Surrogate-model predictions

With ML-HSE06, we obtain for a gallium atom occupying a tellurium lattice site next to a fluorine atom occupying a tellurium lattice site (Ga<sub>Te</sub>–F<sub>Te</sub>) in sphalerite ZnTe an E<sub>bind</sub> (positive if bound) for E<sub>F</sub> at the VBM of 0.22 eV.
With estimated HSE06, we obtain for Be on Zr's site next to interstitial F in monoclinic ZrO2 in P21/c an E<sub>bind</sub> (positive if bound) for Fermi level at the host's own trapped hole's level of -0.38 eV.